Tl (0001)–1L ZrSe$_{2}$ interface by ML-r2SCAN+rVV10 → unrelaxed interfacial cleavage energy 0.62 J m-2
amorphous Sb46Y31Ta23 oxide by an ML model of a learned potential → mass per unit volume 5.38 g/cm³
tetragonal cadmium tin nitride (CdSnN$_{2}$) [I4$_{1}$/amd, #141] by ML-r²SCAN → ΔE$_{f}$ 0.24 eV per atom
monoclinic AsH$_{15}$C$_{13}$N$_{5}$F$_{7}$ [P2$_{1}$, #4] by ML-r2SCAN+rVV10 → hole mass 6.7 m_0
triclinic Cr$_{6}$Nb$_{2}$C$_{3}$N$_{6}$ [P1, #1] by ML-r²SCAN → Drude plasma frequency calculated with r2SCAN 1.38 eV
amorphous Si48Al35Y17 oxide by ML-r2SCAN+rVV10 (remark: a learned potential made the glass) → E-modulus 92 GPa
a-Ge$_{9}$Sb$_{91}$ by ML-r2SCAN+rVV10 (remark: a learned potential made the glass) → formation energy 0.12 eV per atom
a-Pb$_{0.36}$Sn$_{0.27}$Zn$_{0.26}$Ga$_{0.11}$O$_{1.325}$ by ML-r2SCAN+rVV10 (remark: a learned potential made the glass) → density (d) 6.98 g/cm³
monoclinic Ga$_{2}$SmO$_{4}$ [P2/m, #10], (001) surface plane by ML-RPBE → DFT (RPBE) adsorption energy for O* 1.25 eV
Cd$_{0.8125}$Zn$_{0.1875}$Te/GaSb$_{0.9375}$As$_{0.0625}$ heterojunction, (001) orientation, at the in-plane lattice constant of Cd$_{0.0625}$Mg$_{0.9375}$Te by ML-HSE06 + spin-orbit coupling (remark: this method failed a lab check) → barrier height for holes going from Zn$_{0.1875}$Cd$_{0.8125}$Te to GaAs$_{0.0625}$Sb$_{0.9375}$ -0.82 eV
Pd (111) on top of zircon-type ScPO$_{4}$ (100) by ML-r2SCAN+rVV10 (remark: this method failed a lab check) → work of separation W$_{sep}$ 0.76 J m-2
P6422 TaSi2(0001) on Fm-3m SrO(100) by ML-r2SCAN+rVV10 with HSE06 band edges (remark: this method failed a lab check) → Schottky barrier Φ$_{n}$ 0.87 eV
monoclinic In$_{5}$Cu$_{2}$Zr$_{4}$ [C2/m, #12], (510) surface plane by ML-r²SCAN → workfunction 4.25 eV
Zn₂CoWO₆ [Fm3̄m, No. 225] by ML-PBEsol+U → static ε$_{r}$ 42.1
hexagonal Si$_{3}$N$_{4}$ (10-10) with a tetragonal NbP (001) overlayer by ML-r2SCAN+rVV10 with HSE06 band edges (remark: this method failed a lab check) → Schottky barrier Φ$_{n}$ 3.38 eV
orthorhombic Sr$_{2}$SnS$_{4}$ (100) with a hexagonal Ti (0001) overlayer by ML-r2SCAN+rVV10 with HSE06 band edges (remark: this method failed a lab check) → Schottky barrier Φ$_{n}$ 0.76 eV
Y5Cu2In [Pm-3m] by ML-r²SCAN → ΔE$_{f}$ -0.24 eV per atom
Ni$_{49}$Sb$_{30}$W$_{21}$ amorphous alloy by ML-r2SCAN with HSE06's shift (remark: a learned potential made the glass; this method failed a lab check) → estimated Tauc optical gap 2.39 eV
Al6Ga4Te8Rh3 [Pnma] by ML-GGA-PBEsol → electrical resistivity at 300 K 67 μΩ cm
1T-TaSe$_{2}$–1L PdSe$_{2}$ interface by ML-r2SCAN+rVV10 with HSE06 band edges (remark: this method failed a lab check) → Schottky barrier Φ$_{n}$ 1.29 eV
monoclinic FeYSr$_{3}$N$_{4}$ [P2$_{1}$/m, #11] by ML-r²SCAN → hole mass 3.7 m_0
hexagonal TiBa$_{3}$Si$_{7}$ [P6$_{3}$22, #182] by ML-r2SCAN, quasi-harmonic to first order → mean linear thermal expansion coefficient at 300 K from r2SCAN 12.9 10⁻⁶/K
CdZnSe2 [I-42d], Cd and Zn on each other's sites, charge: 0 by ML-r2SCAN+rVV10 → total energy change on exchanging the positions of two nearby atoms 0.05 eV
tetragonal Co$_{6}$ScZr$_{2}$Ge$_{5}$ [P4/mbm, #127] by ML-r²SCAN → bulk modulus 155 GPa
a-B$_{0.6}$Ta$_{0.4}$ (2.778 g/cm3) by ML-r2SCAN+rVV10 (remark: a learned potential made the glass) → E-modulus 410 GPa
tetragonal In$_{3}$AgPt$_{4}$Ba$_{2}$ [P-4m2, #115] by ML-r²SCAN → estimated energy gap 0.00 eV
Zn$_{0.6875}$Mg$_{0.3125}$O/Ga$_{0.75}$Al$_{0.25}$N heterojunction, (0001) orientation, at the in-plane lattice constant of GaN by ML-HSE06 + spin-orbit coupling (remark: this method failed a lab check) → barrier height for holes going from Mg$_{0.3125}$Zn$_{0.6875}$O to Al$_{0.25}$Ga$_{0.75}$N -0.01 eV
Ac3AlAs [Pm-3m] by ML-r2SCAN, quasi-harmonic to first order → mean linear thermal expansion coefficient at 300 K from r2SCAN 9.8 10⁻⁶/K
K2LiTl3Br6 [C2/m] by ML-r2SCAN+rVV10 → estimated energy gap 3.32 eV
orthorhombic dicalcium silicide (Ca$_{2}$Si) [Pnma, #62], Ca-site vacancy ($\mathrm{V_{Ca}}$), in the growth that favours it most by ML-r2SCAN with HSE06 band edges (remark: further charges may be stable) → formation energy for E$_{F}$ in the middle of the band gap 1.62 eV
Ag₂BeGeS₄ [Pm3̄, No. 200] by ML-r2SCAN+rVV10 → isotope-pure κ$_{ph}$ at T = 300 K, averaged over directions (BTE, r2SCAN) 0.73 W/mK
monoclinic NbAu$_{2}$F$_{3}$ [Pm, #6] by ML-r²SCAN → ΔE$_{f}$ -1.99 eV per atom